{"compound": "MgPb3S4", "space_group": "I-43m", "system": "temperature: 300", "method": "ML-DFT-r2SCAN", "directionally averaged lattice thermal conductivity κl at 300 K for a monoisotopic composition (Peierls–Boltzmann equation, r2SCAN) [W/m-K]": 1.06}
{"compound": "β-Al1.25In0.25Ga0.5O3/β-Al0.25Ga1.75O3 on β-Ga2O3(001)", "method": "an ML model of a dielectric-dependent hybrid with spin–orbit coupling", "remark": "this method failed a lab check", "conduction band lineup (β-Al0.25Ga1.75O3 measured from β-Al1.25In0.25Ga0.5O3) [eV]": -0.46}
{"compound": "Pt6Zn20Mn4Ca15", "space_group": "P6/mmm", "method": "ML-DFT-r2SCAN", "bare plasma frequency ωpl [eV]": 2.67}
{"compound": "Zr6C2N", "space_group": "P63/m", "method": "ML-r2SCAN+rVV10", "bare plasma frequency ωpl [eV]": 2.50}
{"compound": "CuKSe2", "space_group": "P4/mbm", "system": "(111) slab, from the bulk band edges", "method": "ML-DFT-HSE06", "valence band maximum below the vacuum level [eV]": 5.07}
{"compound": "amorphous Ti82Cu18 oxynitride with 39% N", "method": "ML-r2SCAN+rVV10", "remark": "a learned potential made the glass", "energy of formation from the elements [eV per atom]": -2.28}
{"compound": "GaTlCs6Sb4", "space_group": "Cm", "method": "ML-DFT-r2SCAN", "bulk modulus K [GPa]": 10.9}
{"compound": "Nb", "space_group": "Im-3m", "system": "Ir at infinite dilution", "method": "ML-DFT-r2SCAN", "heat of solution ΔH_sol from the pure element [eV]": -1.84}